Estimated by a model fitted to DFT

compound	space group	system	method	result
monoclinic HfO2	P21/c	potassium–tantalum complex (K_Hf–Ta_Hf)	estimated HSE06	binding energy Eb (> 0 is attractive) for Fermi level at the host's own trapped hole's level 0 eV
3C-SiC	F-43m	migration of the As_C–v_C pair, triply positive	ML-predicted r2SCAN	migration barrier 5.44 eV